Q: What does ML-r2SCAN give for orthorhombic MnZr5 (Cmmm, #65)?
A: The ε_2^inter(3 eV) is 17.2.

Q: What does ML-r2SCAN give for rhombohedral Cu3Pd3Zn (R-3m, #166)?
A: The maximum plasma frequency is 5.58 eV.